Properties predicted by machine learning for possibly hypothetical materials (not simulated directly)

an ML model of a dielectric-dependent hybrid+SOC predicts that KNbO₃/SrZr₀.₇₅Hf₀.₂₅O₃ on PrScO₃(001) (remark: this method failed a lab check) has a conduction band step from KNbO₃ to SrZr₀.₇₅Hf₀.₂₅O₃ of 2.61 eV.
ML-r²SCAN+rVV10 gives UNiF in Pnnm a K0 of 107 GPa.
ML-r²SCAN+rVV10 with HSE06 band edges gives the point defect O_S in monoclinic As₂S₃ in P2₁/c (growth conditions giving the lowest defect formation energy) (remark: further charges may be stable) a defect formation energy E^f for a mid-gap Fermi level of 0.29 eV.
ML-r²SCAN predicts that tetragonal Rh₃BaSi in I4̄m2 has a K0 of 115 GPa.